Machine-learning estimates for materials that may not exist (not simulated directly):

amorphous Mg0.5Si0.5O0.91N0.39 on Si by ML-r2SCAN with hybrid band edges (remark: a learned potential made the glass; this method failed a lab check) => conduction band step from Si to Mg0.5Si0.5O0.91N0.39 1.82 eV
BiU2N2 [I4/mmm] by ML-r2SCAN => predicted bandgap 0.00 eV
trigonal BaGe2F6 [P-31m] by ML-r2SCAN+U and HSE06 => εs 11.5
orthorhombic SrNiC2 [Amm2] by ML-HSE06 => electronic dielectric constant 9.0